| Compound | Theory | Remark | ΔE_f [eV/atom] |
|---|---|---|---|
| a-Fe0.78Hf0.12B0.1 | ML-r²SCAN | a learned potential made the glass | 0.04 |
| a-Ni0.66Ti0.26Cu0.08 | ML-r²SCAN | a learned potential made the glass | -0.24 |
| non-crystalline P0.68Sr0.32 | ML-r²SCAN | a learned potential made the glass | -0.81 |
| a-Mo0.7Al0.16Ni0.14 | ML-r²SCAN | a learned potential made the glass | 0.13 |
| amorphous Al62Si38 oxynitride with 44% N | ML-r2SCAN+rVV10 | a learned potential made the glass | -2.23 |
| Fe<sub>63</sub>W<sub>11</sub>Cu<sub>5</sub>B<sub>21</sub> glass (at.%) | ML-r²SCAN | a learned potential made the glass | 0.11 |
| amorphous C53Si44N3 at 2.334 g/cm³ | ML-r2SCAN+rVV10 | a learned potential made the glass | 0.35 |
| non-crystalline Te0.37S0.33Fe0.24Ge0.06 | ML-r2SCAN+rVV10 | a learned potential made the glass | -0.16 |
| amorphous Zr40Hf32Si24Ti4 oxide | ML-r2SCAN+rVV10 | a learned potential made the glass | -3.48 |
| non-crystalline In0.6Ge0.4O1.7 | ML-r2SCAN+rVV10 | a learned potential made the glass | -1.77 |
| a-Co0.7B0.15Ti0.15 | ML-r²SCAN | a learned potential made the glass | -0.07 |
| non-crystalline Al0.83La0.14Ti0.03O1.51 | ML-r2SCAN+rVV10 | a learned potential made the glass | -3.33 |